Surrogate-model predictions

Crystal  Space group  System  Method  Remark  Result
wurtzite gallium nitride  -  Hf<sub>Ga</sub>-Va<sub>N</sub> associate  estimated HSE06 hybrid DFT  shallow levels aren't counted  transition level above valence band (+1/0) 2.41 eV
wurtzite aluminum nitride  No. 186  Mo<sub>Al</sub>-Va<sub>N</sub> associate  ML-estimated HSE06 hybrid DFT  shallow levels aren't counted  transition level above valence band (+3/+2) 1.2 eV
InGaZnO<sub>4</sub> (IGZO)  No. 10  Be<sub>Zn</sub>-Ti<sub>Zn</sub> associate, alloy with ordered site occupancy  ML-estimated HSE06 hybrid DFT  -  binding energy (positive if they attract) (Fermi level at mid-gap) 0.17 eV
ferroelectric orthorhombic hafnium oxide  -  Li<sub>Hf</sub>-Sc<sub>Hf</sub> associate  ML-predicted HSE06 hybrid DFT  shallow levels aren't counted  transition level above valence band (-1/-2) 1.46 eV
4H-silicon carbide  -  Mn<sub>i</sub> migration, charge state +2  ML-predicted HSE06 hybrid DFT  -  migration barrier 2.93 eV
rutile germanium dioxide  No. 136  I<sub>O</sub>-Sb<sub>Ge</sub> associate  estimated HSE06 hybrid DFT  -  binding energy (positive if they attract) (between neutral defects) -0.59 eV
rock-salt magnesium oxide  -  Re<sub>Mg</sub>-Va<sub>O</sub> associate  estimated HSE06 hybrid DFT  shallow levels aren't counted  transition level below conduction band (0/-1) 0.86 eV
rhombohedral lanthanum aluminate  No. 167  Cd<sub>La</sub>-Mg<sub>Al</sub> associate  ML-predicted HSE06 hybrid DFT  shallow levels aren't counted  transition level above valence band (+1/0) 0.3 eV
diamond-cubic Ge  Fd-3m  Te on Ge's site next to Zn on Ge's site  ML-predicted HSE06 hybrid DFT  -  binding energy (positive if they attract) (Fermi level at the valence band's top) 1.45 eV
c-indium oxide  -  K<sub>In</sub>-Ti<sub>In</sub> associate  ML-estimated HSE06 hybrid DFT  shallow levels aren't counted  transition level below conduction band (+1/0) 1.96 eV
zircon-type ZrSiO<sub>4</sub>  -  Pt<sub>i</sub> migration, charge state 0  ML-estimated r2SCAN meta-GGA  -  migration barrier 0.6 eV
baddeleyite (zirconia)  -  Va<sub>O</sub>-Va<sub>O</sub> associate  ML-predicted HSE06 hybrid DFT  -  binding energy (positive if they attract) (v_O(+1) + v_O(+1) → v_O–v_O(+2)) -0.07 eV
hexagonal boron nitride  -  N<sub>B</sub>-W<sub>B</sub> associate  ML-estimated HSE06 hybrid DFT  -  binding energy (positive if they attract) (N_B(0) + W_B(0) → N_B–W_B(0)) 1.65 eV
zinc-blende InP  F-43m  Cl on P's site next to Ta on In's site  ML-predicted HSE06 hybrid DFT  -  binding energy (positive if they attract) (Cl_P(0) + Ta_In(0) → Cl_P–Ta_In(0)) 0.72 eV
zircon-type hafnium silicate  -  Zn<sub>Hf</sub>-Va<sub>Si</sub> associate  ML-predicted HSE06 hybrid DFT  shallow levels aren't counted  transition level above valence band (0/-1) 1.33 eV
rock-salt zirconium nitride  -  Mn–vacancy pair moving on the N sublattice  ML-estimated r2SCAN meta-GGA  -  migration barrier 3.89 eV
wurtzite beryllium oxide  No. 186  Te<sub>O</sub>-K<sub>i</sub> associate  ML-estimated HSE06 hybrid DFT  -  binding energy (positive if they attract) (between neutral defects) 1.15 eV
c-silicon  -  vanadium at a substitutional site paired with Zn at a substitutional site  surrogate HSE06 hybrid DFT  -  binding energy (positive if they attract) (vanadium_Si(+1) + Zn_Si(0) → vanadium_Si–Zn_Si(+1)) 1.01 eV
quartz (silica)  No. 154  P<sub>Si</sub>-Re<sub>Si</sub> associate  estimated HSE06 hybrid DFT  -  binding energy (positive if they attract) (P_Si(-1) + Re_Si(-1) → P_Si–Re_Si(-2)) 0.53 eV
sapphire (alumina)  -  Li<sub>Al</sub>-Ti<sub>Al</sub> associate  ML-estimated HSE06 hybrid DFT  -  binding energy (positive if they attract) (Fermi level at the conduction band's bottom) -0.91 eV
beta-silicon nitride  -  Sn<sub>Si</sub>-Va<sub>N</sub> associate  ML-HSE06 hybrid DFT  shallow levels aren't counted  transition level above valence band (+3/+1) 0.14 eV
zinc-blende aluminum arsenide  No. 216  As<sub>Al</sub>-Va<sub>Al</sub> associate  ML-predicted HSE06 hybrid DFT  -  binding energy (positive if they attract) (As_Al(0) + v_Al(-3) → As_Al–v_Al(-3)) 0.33 eV
B4 zinc oxide  -  Cu<sub>Zn</sub>-Te<sub>O</sub> associate  ML-HSE06 hybrid DFT  -  binding energy (positive if they attract) (between neutral defects) 0.57 eV
Au  Fm-3m  As migration by the vacancy mechanism, fcc, on Au's site, paired with a vacancy of Au  ML-estimated r2SCAN meta-GGA  -  migration barrier 0.36 eV
CuAu-I ordered InGaAs2  P-4m2  S on As's site next to interstitial Cu, an ordered alloy  ML-predicted HSE06 hybrid DFT  -  binding energy (positive if they attract) (S_As(+1) + Cu_i(+1) → S_As–Cu_i(+2)) -0.34 eV
2H-WS2  P63/mmc  Se on S's site next to interstitial H  estimated HSE06 hybrid DFT  -  binding energy (positive if they attract) (Se_S(0) + H_i(+1) → Se_S–H_i(+1)) 0.12 eV
HfZrO4  Pc  Mn on Zr's site next to Y on Hf's site, an ordered alloy  surrogate HSE06 hybrid DFT  -  binding energy (positive if they attract) (Mn_Zr(-3) + Y_Hf(-1) → Mn_Zr–Y_Hf(-4)) -0.33 eV
β-Ga2O3  C2/m  Mg on Ga's site next to Mo on Ga's site  ML-HSE06 hybrid DFT  shallow levels aren't counted  transition level above valence band (0/-1) 3.6 eV
C (carbon)  No. 227  F<sub>C</sub>-Li<sub>i</sub> associate  ML-HSE06 hybrid DFT  -  binding energy (positive if they attract) (between neutral defects) 5.29 eV
2H-molybdenum disulfide  No. 194  Nb<sub>Mo</sub>-Re<sub>Mo</sub> associate  ML-estimated HSE06 hybrid DFT  shallow levels aren't counted  transition level above valence band (0/-1) 1.42 eV
orthorhombic yttrium fluoride  -  La<sub>i</sub> migration, charge state +3  estimated HSE06 hybrid DFT  -  migration barrier 1.93 eV
zinc-blende gallium antimonide  -  Ba–vacancy pair moving on the Ga sublattice, charge state +2  estimated r2SCAN meta-GGA  -  migration barrier 2.13 eV